{"formula": "hexagonal Cu2 Mn3 Ni1", "sg": "P63/mmc", "xc": "ML-DFT-r2SCAN", "formation enthalpy [eV/atom]": 0.0}
{"formula": "trigonal Ga1 N1 Nb3 Si1", "sg": "P-3m1", "xc": "ML-DFT-r2SCAN", "formation enthalpy [eV/atom]": -0.7}
{"formula": "trigonal Al3 As3 Ge8 Si4", "sg": "P-3", "xc": "ML-DFT-r2SCAN", "formation enthalpy [eV/atom]": -0.1}
{"formula": "hexagonal Dy2 Mn12 P7", "sg": "P-6", "xc": "ML-DFT-r2SCAN", "formation enthalpy [eV/atom]": -0.8}